A fitted model's guesses (not calculations).

Ta2Se(001) (P4/nmm) on top of GeO2(10-11) (P3_121) was studied in ML-r²SCAN+rVV10 (remark: this method failed a lab check), where its interfacial work of separation equals 0.57 J/m².
Sb on the Bi site in Cu2BiBS4 (No. 121) was studied in ML-r²SCAN with HSE06 band edges (remark: further charges may be stable), where its transition level ε(0/-1) measured from the VBM equals 0.96 eV.
Within ML-r2SCAN meta-GGA, Y2NiGe (R3) is found to have a plasma frequency ω_p of 1.24 eV.
the Ir(111)/Ta2O5(111) (B-type pentoxide structure) interface was studied in ML-r²SCAN+rVV10 with HSE06 band edges, where its n-type Schottky barrier equals 1.57 eV.
GaHf2O4 (No. 31) was studied in ML-r2SCAN meta-GGA, where its plasma frequency ω_p equals 3.11 eV.
Na2ZrCl6 (No. 136) was studied in ML-r²SCAN+rVV10, where its m_h* equals 2.89 m_e.
Within ML-r²SCAN+rVV10, amorphous 53.8Al2O3·46.2ZnO (remark: a learned potential made the glass) is found to have a modulus of elasticity of 131 GPa.
Ba2P2O7 (Pnma) was studied in ML-r2SCAN meta-GGA, where its static k value equals 8.6.
Within ML-r2SCAN meta-GGA, a Zn2Cu2CoO2S2(01-12) slab (No. 160) (from the bulk band edges) is found to have an ionization energy of 5.13 eV.
A neutral Pt vacancy defect in Y4Mg3Pt (No. 123) (at the Pt-rich extreme) was studied in ML-r2SCAN meta-GGA, where its ΔE_f equals 3.08 eV.
Within ML-r2SCAN meta-GGA, a HfGeBr6(10-11) slab (No. 146) is found to have a surface energy per unit area of 0.08 J/m².
the Cr(110)/LiTaO3(10−10) (lithium niobate structure) interface was studied in ML-r²SCAN+rVV10 with HSE06 band edges, where its n-type Schottky barrier equals 0.82 eV.
amorphous 75SiO2·19SrO·6TiO2 was studied in ML-r2SCAN meta-GGA (remark: a learned potential made the glass), where its formation energy per atom equals -3.01 eV/atom.
a TaB2/GaN(0001) stack was studied in ML-r²SCAN with HSE06 band edges (remark: this method failed a lab check), where its n-type Schottky barrier equals 1.56 eV.
Within ML-r²SCAN, quasi-harmonic to first order, Ba4In23 (No. 191) is found to have an average linear CTE at 300 K (r2SCAN) of 21.9 10⁻⁶/K.
Within ML-r²SCAN with HSE06 band edges, an YIr2/β-Ga2O3(100) stack (remark: this method failed a lab check) is found to have an n-type Schottky barrier of 0.28 eV.
zirconium in titanium at 750 K was studied in ML-r2SCAN meta-GGA, where its ΔG_seg at grain boundaries equals -0.16 eV.
Within ML-r²SCAN+rVV10, Ba3Y6Sn3Ge2Se20 (Pmn21) is found to have a heat of formation of -1.57 eV/atom.
Within ML-r²SCAN with HSE06 band edges, a Pd/GaN(0001) stack (remark: this method failed a lab check) is found to have an n-type Schottky barrier of 1.47 eV.
Within ML-r²SCAN+U, CaZnF4 (Cmcm) is found to have a m_h* of 3.6 m_e.
Within ML-r²SCAN+rVV10 with HSE06 band edges, a Hg vacancy defect in Hg3MgS4 (No. 31) (growth conditions giving the lowest defect formation energy) (remark: further charges may be stable) is found to have a defect formation energy E^f for a mid-gap Fermi level of 1.79 eV.
Within ML-r²SCAN with HSE06's shift, amorphous Y54Al28Hf18 oxide (remark: a learned potential made the glass; this method failed a lab check) is found to have an estimated optical band gap E_g from the Tauc plot of 5.61 eV.
Within ML-r2SCAN meta-GGA, BaTiSi3O9 (Cmcm) is found to have a directionally averaged lattice thermal conductivity κ_l at 300 K for a monoisotopic composition (Peierls–Boltzmann equation, r2SCAN) of 3.3 W/m·K.
Within ML-r2SCAN meta-GGA, a Zr8ON10(01-15) slab (No. 166) (from the bulk band edges) is found to have an ionization energy of 4.71 eV.